Estimates, from a fitted model

For each compound: ML-estimated dielectric constant ε_∞; ML-estimated highest optical phonon frequency [cm⁻¹]; ML-estimated Young's modulus [GPa]
In₂ZnO₄: 3.87 620 168
Pb₀.₇₃Sn₀.₂₇Se: 26.1 47 67
Mg6GaP5: 7.5 370 87
Lu₁.₄Dy₀.₆Ti₂O₇: 5.00 820 254
LiEu₃S₄: 6.2 260 82
SrZr₄P₆O₂₄: 2.82 1200 103
K₂Ho₂CS₆: 4.43 910 39.8
NaMg₄Sb₃: 9.7 260 36.5
Ga₀.₉₅V₀.₀₅F₃: 2.04 660 92
BrCl3: 3.91 460 11.4
TbMg₃FeP₆O₂₁: 2.75 1200 128
TlGaO₂: 4.57 690 72
CdSb₂: 16.7 180 42.6
Hf₀.₉Ti₀.₁NI: 6.3 700 71
LiTl₂SiAsS₆: 5.7 610 27.9
Al0.2185B0.0115In0.02Zn0.75N: 5.4 880 189